Mg₂Cu₁₂Ag₃Pd(011) surface (Amm2, No. 38) by ML-r2SCAN → surface formation energy 1.35 J/m²
Ce₃TaN₄(110) surface (Pm3̄m, No. 221) by ML-r2SCAN → surface formation energy 1.17 J/m²
FePtTe₄(010) surface (P2/m, No. 10) by ML-r2SCAN+rVV10 → surface formation energy 0.43 J/m²
Sc8CuAu3 (P4/mmm), (001) surface by ML-r2SCAN → surface formation energy 1.30 J/m²
ditungsten nitride(110) surface (Fd3̄m, No. 227) by ML-r2SCAN → surface formation energy 2.69 J/m²
RbKSiO₃(001) surface (C2/m, No. 12) by ML-r2SCAN+U → surface formation energy 0.33 J/m²
LiRhSn₃(112) surface (C2/m, No. 12) by ML-r2SCAN → surface formation energy 0.65 J/m²
Nd₂ZnSnO₆(010) surface (P2₁/c, No. 14) by ML-r2SCAN → surface formation energy 1.31 J/m²
BaSiTeSe₂(100) surface (Pnma, No. 62) by ML-r2SCAN → surface formation energy 0.28 J/m²
Ag₂CdSnTeO₃(302̄) surface (Cm, No. 8) by ML-r2SCAN → surface formation energy 0.43 J/m²
Ba₂MgMnS₄(101̄4) surface (P3₁21, No. 152) by ML-r2SCAN+U → surface formation energy 0.61 J/m²
W₂Be₃Si(110) surface (Cmcm, No. 63) by ML-r2SCAN → surface formation energy 2.55 J/m²